Predictions of a model fitted to DFT for possibly hypothetical materials (not calculations)

| Formula | Symmetry | System | Theory | Remark | Result |
|---|---|---|---|---|---|
| ScNiIn | P4̄ | - | ML-r2SCAN meta-GGA | - | formation energy from the elements -0.48 eV per atom |
| Ba₂CoSbO₆ | P4/mbm | neutral O vacancy, O-rich | ML-r2SCAN meta-GGA | - | E_f 2.51 eV |
| MgTaNbO₆ | P3̄1c | - | ML-r²SCAN+U | without LO-TO splitting | highest Γ-point phonon frequency 800 cm⁻¹ |
| Ca₂AlSbO₆ | P2₁/c | (1 0 0) surface, from the bulk band edges | ML-HSE06 hybrid DFT | - | ionization energy 7.89 eV |